Estimated by a model fitted to DFT

- Ni (111)/BaSnO3 (110) junction: estimated r2SCAN+rVV10 (remark: this method failed a lab check: work of separation) work of separation 1.96 J/m²
- MoP (10-10)/Fe4N (111) junction: estimated r2SCAN+rVV10 work of separation 4.46 J/m²
- PdGa (100)/SrF2 (111) junction: estimated r2SCAN+rVV10 (remark: this method failed a lab check: work of separation) work of separation 0.44 J/m²
- P63/mmc Ti3AlC2(0001) on Cmcm CaTi2O4(021): estimated r2SCAN+rVV10 work of separation 3.26 J/m²